The numbers that follow are not calculations or measurements: all are machine-learned estimates of what the specified method would give. Some random noise has been added.

Estimated binding energy (positive if they attract) (between neutral defects) for the Se-Pd pair (Se_N–Pd_i) in wurtzite AlN (P63mc) (ML-estimated HSE06 hybrid DFT): 0.7 eV.
The ML-estimated r2SCAN meta-GGA result for the work of separation (relaxed, with the impurity staying on whichever surface gives the lower energy) of a film of Ga (010) on Sr-terminated SrVO₃ (001) with 9.6 C atoms per square nanometre at the interface (remark: not checked against measurements) is about 0.56 J m-2.
The ML-estimated HSE06 hybrid DFT data give the pair binding energy for Sb substituting for Se with a single Li adatom as its nearest neighbour in ML MoSe₂ (remark: all defects neutral) as about 1.86 eV.
ML-estimated HSE06 hybrid DFT puts the binding energy (positive if they attract) (between neutral defects) for a Be substitutional neighboring an interstitial Li atom (Be_Ge–Li_i) in diamond-cubic germanium (Fd-3m) at 1.24 eV.
[ML-estimated HSE06 hybrid DFT] The pair binding energy (energy cost of separating the pair) for neutral defects for the Ca–Ni complex (Ca_Ge–Ni_Ge) in zinc-blende SiGe (an ordered alloy) is 0.8 eV.
What does ML-estimated HSE06 hybrid DFT give for the Eb (> 0 is attractive) for neutral defects of the In–vacancy complex (In(Si)–Vac(Si)) in zincblende SiGe (modeled as an ordered alloy)? 1.2 eV.
Result for an interstitial Ru atom at the boundary between Si (001) and a film of LaC₂ (remark: an idealized interface), ML-estimated r2SCAN meta-GGA level, minimum segregation energy (interface minus semiconductor interior, at the most favourable site): about -2.2 eV.
ML-estimated r2SCAN meta-GGA puts the segregation energy (negative when the best interface site is more stable than a site inside the semiconductor) for Mn at an interstitial site at the junction of W (bcc) and Si (111) (remark: an idealized interface) at -2.7 eV.
The ML-estimated HSE06 hybrid DFT result for the binding energy (positive if they attract) (between neutral defects) of a vacancy of Si next to Ta on Si's site in zinc-blende SiGe (F-43m, an ordered alloy) is about 2.85 eV.
The ML-estimated HSE06 hybrid DFT value of the binding energy (positive if they attract) (between neutral defects) for a defect pair of niobium at an interstitial site and copper on the silicon site in zinc-blende SiC is 5.7 eV.
In the ML-estimated r2SCAN meta-GGA description of the Co interstitial at the buried interface of OsO₂-covered SiGe (001) (remark: an idealized interface), the minimum segregation energy (interface minus semiconductor interior, at the most favourable site) is -1.3 eV.
Entry for the NiAl (110)-on-WB (112) interface carrying C at a coverage of 0.60 ML (remark: this method has passed no lab check, and failed one on pairs that react): ML-estimated r2SCAN+rVV10 work of separation = 2.7 J m-2.
The ML-estimated r2SCAN meta-GGA prediction for the dopant segregation energy (best interface site relative to the semiconductor interior, negative if the interface is preferred) of Se occupying one Si site at the Si (001) face beneath a layer of CaPb₃ (relaxed from COD 5910096) (remark: an idealized interface) is -2.4 eV.
